O12H16P2Ho [P21/c]
functional: ML-r2SCAN+rVV10
enthalpy of formation: -1.50 eV/atom

N solute in Al at 750 K
functional: ML-r²SCAN
ΔG_seg (bulk → GB): -0.33 eV